# Learned estimates of DFT results for materials that may not exist

## Ta(111)/monolayer arsenene junction
ML-r2SCAN+rVV10 with HSE06 band edges results
remark: this method failed a lab check
electron barrier: 1.31 eV

## Ge7F10N6O8S in P2/c
ML-r2SCAN+rVV10 results
predicted band gap: 4.22 eV

## dysprosium oxide (Dy2O3) in Ia-3, no. 206
ML-DFT-r2SCAN results
remark: without LO-TO splitting
highest zone-center phonon frequency: 592 cm⁻¹

## Sn in I41/amd, dilute Ga solute
ML-DFT-r2SCAN results
heat of solution from its element: 0.26 eV

## Ge1 S2 Tl1 in Pnma, no. 62, C atom occupying a S lattice site (CS)
ML-r2SCAN+rVV10 with HSE06 band edges results
remark: further charges may be stable
transition level above valence band (0/-1): 0.98 eV

## 2L-VRuSe4
ML-r2SCAN+rVV10 results
remark: this method failed a lab check
work of separation: 0.376 J/m²

## a-Al0.49Zr0.34Hf0.17O1.76
ML-r2SCAN+rVV10 results
remark: a learned potential made the glass
Young's modulus: 148 GPa

## Fm-3m NaCl(110) on Fd-3m Si(111)
ML-r2SCAN+rVV10 results
remark: this method failed a lab check
work of separation: 0.73 J/m²

## β-Al1.25In0.25Ga0.5O3/β-AlIn0.5Ga0.5O3 on β-Al0.25Ga1.75O3(−201)
an ML model of a dielectric-dependent hybrid with spin–orbit coupling results
remark: this method failed a lab check
hole barrier from the first layer into the second: -0.37 eV

## (41-50) Co4 In3 surface in R-3, no. 148
ML-DFT-PBEsol results
surface energy: 1.21 J/m²

## Li3Zr6Ti6Al2Ni4 in P3
ML-DFT-r2SCAN results
shear modulus: 48.6 GPa

## Cu5 Ir1 Te3 in C2/m, no. 12
ML-DFT-r2SCAN results
bulk modulus: 66 GPa

## (001) Fe1 Hf1 Sb2 surface in P4/nmm, no. 129
ML-DFT-r2SCAN results
work function: 4.68 eV

## amorphous silicon scandium oxynitride (Sc/(Si+Sc) = 0.02, N/(N+O) = 0.15)
ML-DFT-r2SCAN results
remark: a learned potential made the glass
formation energy: -2.58 eV/atom

## Mg1 Pd1 S1 in F-43m, no. 216
ML-DFT-r2SCAN results
predicted band gap: 0.00 eV

## B6 Cr3 Mo4 Ru1 in P-4m2, no. 115
ML-r2SCAN, quasi-harmonic to first order results
mean linear thermal expansion at 300 K by r2SCAN: 6.0 10⁻⁶/K

## W0.68Ir0.23Pt0.09 metallic glass
ML-DFT-r2SCAN results
remark: a learned potential made the glass
density: 16.65 g/cm³

## Al7 N8 Y1 in Cm, no. 8, Mg atom occupying an Y lattice site (MgY)
ML-DFT-HSE06 results
remark: further charges may be stable
transition level above valence band (0/-1): 0.88 eV

## In2 O5 Si1 in P21/c, no. 14, Mg atom occupying an In lattice site (MgIn)
ML-r2SCAN with HSE06 band edges results
remark: further charges may be stable
transition level above valence band (0/-1): 1.51 eV

## boron arsenide (BAs) in F-43m, no. 216, N atom occupying an As lattice site (NAs)
ML-r2SCAN+rVV10 with HSE06 band edges results
remark: further charges may be stable
transition level above valence band (+1/0): 0.02 eV

## NaMn2Tl3Br8 in P-42c
ML-r2SCAN+rVV10 results
hole mass: 2.62 m_e

## AgSO4 in C2/c
ML-DFT-HSE06 results
electronic permittivity: 4.45

## NbPtSi on AlGaN2(000-1)
ML-r2SCAN with HSE06 band edges results
remark: this method failed a lab check
electron barrier: 1.79 eV

## Cd(0001)/monolayer GeSe junction
ML-r2SCAN+rVV10 with HSE06 band edges results
remark: this method failed a lab check
electron barrier: 0.67 eV

## TaZr on amorphous HfO2 with 4.5 O/nm² between them
ML-DFT-r2SCAN results
remark: a learned potential made the glass
unrelaxed work of separation: 3.42 J/m²

## CdZnPF in P4/nmm, neutral F vacancy, F-rich
ML-DFT-r2SCAN results
formation energy: 4.67 eV

## Br2 Fe2 S1 in P21/m, no. 11
ML-r2SCAN+rVV10 results
mean electron effective mass: 7.3 electron masses

## Nb1 Rh2 Se2 in Pnma, no. 62
ML-r2SCAN+rVV10 results
predicted band gap: 0.00 eV

## (100) cobalt triantimonide skutterudite surface
ML-RPBE results
adsorption energy of H by RPBE: -0.09 eV

## As2 O7 Y2 in Fd-3m, no. 227
ML-r2SCAN+U results
formation energy: -2.47 eV per atom

## F8 Ra1 Y2 in C2/m, no. 12
ML-DFT-r2SCAN results
hole mass: 6.7 m_e

## (11-22) Ag3 C6 Cd1 N6 Rb1 surface in P312, no. 149
ML-r2SCAN+rVV10 results
ionization potential: 6.26 eV